Surrogate-model predictions

Task: estimate the surrogate HSE06 hybrid DFT result for an Al substitutional on Zr adjacent to an In substitutional on Zr in monoclinic ZrO2.
Answer: complex binding energy for neutral defects (positive = bound) 1.53 eV